compound & functional & remark & n-type barrier height [eV] \\
\hline
A15 Nb₃Au(110) deposited on trigonal SrMg₂As₂(10-11) & ML-r2SCAN+rVV10 with HSE06 band edges & this method failed a lab check & 0.44 \\
hexagonal PtSb(10-10) deposited on monoclinic SrGeO₃(11-1), lattice match 2 & ML-r2SCAN+rVV10 with HSE06 band edges & this method failed a lab check & 1.35 \\
Heusler Co₂FeSi(100) deposited on trigonal Te(10-10) & ML-r2SCAN+rVV10 with HSE06 band edges & this method failed a lab check & 0.30 \\
Pm-3m VRh3(100) on Pbcn BiVO4(010) & ML-r2SCAN+rVV10 with HSE06 band edges & this method failed a lab check & 0.50 \\